Surrogate-model predictions for materials that may not exist (not first-principles results):

Q: What does ML-HSE06, on the structure from r²SCAN+U give for HfV3O9 in C2?
A: The high-frequency dielectric constant is 3.90.